Surrogate-model predictions

tetragonal Co₂B (101) on tetragonal Cu₂S (101); ML-predicted r2SCAN+rVV10 (remark: this method failed a lab check: work of separation); work of separation W_sep: 2.5 J/m2
B2 HoRh (111) on rock-salt NdS (100); ML-predicted r2SCAN+rVV10; work of separation W_sep: 2 J/m2
trigonal TiTe₂ (0001) on tetragonal Tb₂O₂Te (101); ML-predicted r2SCAN+rVV10 (remark: this method failed a lab check: work of separation); work of separation W_sep: 0.5 J/m2
hexagonal TaSi₂ (0001) on hexagonal Ti₂GaC (0001); ML-predicted r2SCAN+rVV10; work of separation W_sep: 4.9 J/m2